Surrogate-model predictions

| Crystal | Symmetry | System | Method | Binding energy (positive if they attract) (between neutral defects) [eV] |
|---|---|---|---|---|
| monoclinic HfO2 | P21/c | Ba on Hf's site next to interstitial vanadium (V, which isn't a vacancy) | ML-HSE06 | 5.55 |